Predictions of a model fitted to DFT for possibly hypothetical materials

With ML-r²SCAN with HSE06's shift, we obtain for amorphous Si65Li22B13 oxide (remark: a learned potential made the glass; this method failed a lab check) a refractive index n at λ = 633 nm of 1.492.
Calculations on a-Sn–Si–Zn–O (23.2 at.% Sn, 6.3 at.% Si, 5.6 at.% Zn and 64.8 at.% O) with ML-r²SCAN with HSE06's shift (remark: a learned potential made the glass; this method failed a lab check) yield a refractive index n at λ = 633 nm of 1.954.